* monoclinic TlV3O9 (P2_1/m, #11), Tl(i) migration, ion charge: 3, path: the easiest: ML-HSE06 on a learned potential's paths migration barrier 0.87 eV
* orthorhombic LiMgGaP2 (Fdd2, #43), gallium vacancy hopping, ion charge: 2, path: the easiest: ML-HSE06 on a learned potential's paths migration barrier 1.26 eV
* trigonal InAlN2 (P3m1, #156), nitrogen vacancy hopping, ion charge: -3, path: the easiest: ML-HSE06 on a learned potential's paths migration barrier 2.01 eV
* tetragonal ZnHfF6 (I4/m, #87), fluorine vacancy hopping, ion charge: -1, path: the easiest: ML-r²SCAN on a learned potential's paths migration barrier 0.30 eV
* orthorhombic CuAu3Zn2 (Cmmm, #65), Zn(i) migration, path: the easiest: ML-r²SCAN on a learned potential's paths migration barrier 0.20 eV
* cubic I3BiN (Pm-3m, #221), N(i) migration, path: the easiest: ML-r²SCAN on a learned potential's paths migration barrier 0.77 eV
* cubic Cs2UTe4 (P4_332, #212), cesium vacancy hopping, ion charge: 1, path: the easiest: ML-r²SCAN on a learned potential's paths migration barrier 0.43 eV
* NbAl3 (Pm-3m), Al migration by the vacancy mechanism, path: the easiest: ML-r²SCAN on a learned potential's paths migration barrier 0.98 eV
* orthorhombic CuAlTeS (I2_12_12_1, #24), Te(i) migration, ion charge: 2, path: the easiest: ML-r²SCAN+rVV10 on a learned potential's paths migration barrier 0.28 eV
* hexagonal YTe (P6_3/mmc, #194), Y(i) migration, path: the easiest: ML-r²SCAN on a learned potential's paths migration barrier 0.98 eV
* triclinic Y4Ti3O12 (P-1, #2), oxygen vacancy hopping, ion charge: -2, path: the easiest: ML-HSE06 on a learned potential's paths migration barrier 0.73 eV
* monoclinic Y2Ge2O7 (P2_1/c, #14), yttrium vacancy hopping, ion charge: 3, path: the easiest: ML-r²SCAN on a learned potential's paths migration barrier 1.74 eV
* orthorhombic SrLa4Bi5 (Immm, #71), lanthanum vacancy hopping, ion charge: 3, path: the easiest: ML-r²SCAN+rVV10 on a learned potential's paths migration barrier 1.58 eV
* Na4In3NpS8 (R-3m), In migration by the vacancy mechanism, charge: 2, path: the easiest: ML-r²SCAN+rVV10 on a learned potential's paths migration barrier 1.36 eV
* CeOs2Nb2 (Fddd), Nb migration by the vacancy mechanism, path: the easiest: ML-r²SCAN on a learned potential's paths migration barrier 1.65 eV
* hexagonal SnAs2 (P6/mmm, #191), arsenic vacancy hopping, path: the easiest: ML-r²SCAN on a learned potential's paths migration barrier 0.58 eV
* monoclinic LiBS3 (P2_1/c, #14), sulfur vacancy hopping, ion charge: -2, path: the easiest: ML-HSE06 on a learned potential's paths migration barrier 0.78 eV
* orthorhombic Ca2Mg3Ga4 (Cmce, #64), gallium vacancy hopping, path: the easiest: ML-r²SCAN on a learned potential's paths migration barrier 0.79 eV
* La6Co8Sn10Rh (Immm), Sn migration by the vacancy mechanism, path: the easiest: ML-r²SCAN on a learned potential's paths migration barrier 1.15 eV
* cubic LaGaO3 (Pm-3m, #221), lanthanum vacancy hopping, ion charge: 3, path: the easiest: ML-r²SCAN on a learned potential's paths migration barrier 4.43 eV
* orthorhombic LuSi (Cmcm, #63), silicon vacancy hopping, path: the easiest: ML-r²SCAN on a learned potential's paths migration barrier 0.82 eV
* monoclinic BiVO3 (P2_1/c, #14), oxygen vacancy hopping, ion charge: -2, path: the easiest: ML-r²SCAN+U on a learned potential's paths migration barrier 0.50 eV
* Sr2Cu3O5 (Cmmm), Sr migration by the vacancy mechanism, charge: 2, path: the easiest: ML-HSE06 on a learned potential's paths migration barrier 2.63 eV
* monoclinic BaSbO3 (P2_1/c, #14), barium vacancy hopping, ion charge: 2, path: the easiest: ML-HSE06 on a learned potential's paths migration barrier 2.11 eV